SiSnF6 (Fm-3m)
functional: ML-HSE06
ε_∞: 2.14

intermetallic PaBi(1 0 0) surface (Fm-3m)
functional: an ML model of the study of adsorption in HSE06 (starting from r2SCAN's structures)
CO adsorption energy (HSE06): -1.34 eV

strontium niobium oxide Sr4Nb25O40 (P2/m)
functional: ML-r2SCAN
estimated VBM–CBM gap: 0.00 eV

N20H14O2 (P-1)
functional: ML-r2SCAN+rVV10
estimated VBM–CBM gap: 3.81 eV

potassium tin selenide K4SnSe4 (P1)
functional: ML-HSE06, on the structure from r2SCAN+rVV10
electronic contribution to the relative permittivity at the HSE06 level: 3.69

Mo3Ir3Ni2 (Pmmm)
functional: ML-r2SCAN
unscreened plasma frequency: 4.68 eV

Cu(111) on Si-terminated W5Si3-structured Mo5Si3(110)
functional: ML-r2SCAN+rVV10
remark: this method failed a lab check
W_sep: 3.06 J/m²

K3RbNa2Pa2S8(0 0 1) surface (P-1), from the bulk band edges
functional: ML-r2SCAN+rVV10
ionization potential: 3.49 eV

δ-NbN(100)/Si(100) contact
functional: ML-r2SCAN+rVV10 with HSE06 band edges
remark: this method failed a lab check
φ_Bn: 0.83 eV

ZnS/Mg0.375Zn0.625S interface, pseudomorphic on Ge(110)
functional: ML-HSE06+SOC
remark: this method failed a lab check
hole barrier from ZnS into Zn0.625Mg0.375S: 0.37 eV

magnesium zinc sulfide MgZn4S5 (P3m1), substitutional Nd impurity at the Mg site
functional: ML-r2SCAN with HSE06 band edges
remark: further charges may be stable; 4f levels left out
charge-state transition level (+1/0) referenced to the VBM: 3.21 eV

potassium lithium plutonium sulfide KLiPuS3 (P-421m), 300 K
functional: ML-r2SCAN+rVV10
lattice thermal conductivity κ_l in the absence of isotopic disorder: 2.28 W/m-K

Hf4TiCd2TlS2(0 1 2) surface (P-1)
functional: ML-LDA
surface energy σ: 1.35 J/m²

Al3B4 (Immm)
functional: ML-r2SCAN
direction-averaged coefficient of linear thermal expansion (CLTE) at 300 K: 9.6 ×10⁻⁶ K⁻¹

Pt3Sn(111) on B-terminated aluminium diboride-structured ZrB2(0001)
functional: ML-r2SCAN+rVV10
remark: this method failed a lab check
W_sep: 3.70 J/m²

amorphous Si0.55Ge0.3Sb0.15
functional: ML-r2SCAN
remark: a learned potential made the glass
total dielectric constant (electronic + ionic): 18.6

intermetallic CsIn2Bi3(1 1 2) surface (P-421m)
functional: ML-r2SCAN+rVV10
surface energy σ: 0.40 J/m²

Be2Al6Pt9 (P-31m), (11-22) surface
functional: an ML model of the study of adsorption in HSE06+D4 (starting from r2SCAN's structures)
adsorption energy of hydrogen from HSE06 with the D4 dispersion correction: -0.60 eV

NO6H12I8 (P-1)
functional: ML-r2SCAN+rVV10
formation energy: -0.57 eV atom⁻¹

intermetallic Y2Cu7In3(0 0 1) surface (P4/nbm)
functional: ML-PBEsol
work function φ: 3.99 eV

face-centered cubic aluminum, dilute Sn impurity
functional: ML-r2SCAN
enthalpy of dissolution of the solute from its elemental form: 1.14 eV

Fe15GaGe4 (P4/mmm), (111) surface
functional: ML-r2SCAN
work function φ: 4.35 eV

CaSn0.25Ti0.75O3/PbTiO3 on NaNbO3(001)
functional: an ML model of a dielectric-dependent hybrid+SOC
remark: this method failed a lab check
electron barrier from CaSn0.25Ti0.75O3 into PbTiO3: -0.42 eV

TiFePd3O3F7 (P3)
functional: ML-r2SCAN+U
electron band mass: 9.3 m0

intermetallic Hf2WPd(1 1 1) surface (Fm-3m)
functional: ML-r2SCAN
work function φ: 3.83 eV

intermetallic Sc2Zn5In (Cmcm)
functional: ML-r2SCAN
estimated VBM–CBM gap: 0.00 eV

Eu4TeCl6 (P63mc), Cl migration by the vacancy mechanism, charge: -1, path: the easiest
functional: ML-r2SCAN+rVV10 on a learned potential's paths
migration energy ΔE_m: 0.53 eV

barium strontium mercury fluoride BaSrHg4F12 (P43212), (0 0 1) surface plane
functional: ML-r2SCAN
ionization potential: 7.36 eV

magnesium hafnium oxide MgHf3O6 (Cmcm), (0 1 0) surface plane
functional: ML-r2SCAN
ionization potential: 3.34 eV

Sn(TeO3)2(1 0 -1) surface (P21/c), from the bulk band edges
functional: ML-HSE06
ionization potential: 8.06 eV

Ti2Mn2CoRhGe2 (P-4m2)
functional: ML-r2SCAN
remark: without LO-TO splitting
ω_max(Γ): 307 cm-1

Na2GeS3 (P-1)
functional: ML-r2SCAN
formation energy: -1.00 eV atom⁻¹